# Predictions of a model fitted to DFT for possibly hypothetical materials

| formula | symmetry | system | method | surface energy [J/m2] |
|---|---|---|---|---|
| monoclinic Cr<sub>2</sub>O<sub>16</sub>Sc<sub>3</sub>V<sub>3</sub>Zn<sub>4</sub> | P2 | (102) facet | ML-r2SCAN meta-GGA | 1.44 |
| Tl2ZrTa2WS11 | P-1 | (10-4) surface | ML-r2SCAN meta-GGA | 0.12 |